Formula & Symmetry & System & Method & Remark & Result \\
\hline
rhombohedral Pd5H4 & R-3m, No. 166 & - & ML-DFT-r2SCAN & - & formation energy per atom 0.0 eV per atom \\
triclinic Ca2ZrAl3O6F3 & P-1, No. 2 & - & ML-DFT-r2SCAN & - & hole mass 1.5 m_e \\
a-Al–Hf–O–N (21.5 at.% Al, 16.9 at.% Hf, 53 at.% O and 8.6 at.% N) & - & - & ML-DFT-r2SCAN & a learned potential made the glass & static relative permittivity ε_r 14 \\
monoclinic K2BaHfV2CoO12(101) surface & C2/m, No. 12 & from the bulk band edges & ML-DFT-r2SCAN & - & VBM depth below vacuum 6.4 eV \\
crystalline NbYC2/a-HfO2 interface & - & - & ML-DFT-r2SCAN & a learned potential made the glass; this method failed a lab check & effective work function (EWF) 3.9 eV \\
In0.375Ga0.625As/ZnS0.375Te0.625 heterostructure grown on InP(001) & - & - & ML-HSE06 + spin-orbit coupling & this method failed a lab check & conduction band discontinuity ΔE_c (positive if higher in ZnS0.375Te0.625) 0.9 eV \\
Ag8BiSe6 & Pna21 & - & ML-r²SCAN+rVV10 & - & predicted electronic band gap 0.0 eV \\
rhombohedral AlCu12BiPt3O22 & R3m, No. 160 & - & ML-DFT-r2SCAN & - & free-carrier plasma frequency 0.7 eV \\
In0.75Al0.25As0.3125P0.125Sb0.5625/Hg0.625Zn0.375Te heterostructure grown on CdTe(001) & - & - & ML-HSE06 + spin-orbit coupling & this method failed a lab check & conduction band discontinuity ΔE_c (positive if higher in Hg0.625Zn0.375Te) -0.1 eV \\
crystalline Ti3ZrN4/a-ZrO2 interface & - & - & ML-DFT-r2SCAN & a learned potential made the glass; this method failed a lab check & effective work function (EWF) 3.6 eV \\
a-La–Hf–O–N (25.7 at.% La, 12.7 at.% Hf, 57.4 at.% O and 4.3 at.% N) & - & - & ML-r²SCAN+rVV10 & a learned potential made the glass & elastic modulus 92 GPa \\
tetragonal Cs2I2Br & I-42d, No. 122 & - & ML-r²SCAN+D4 & - & shear modulus 4.0 GPa \\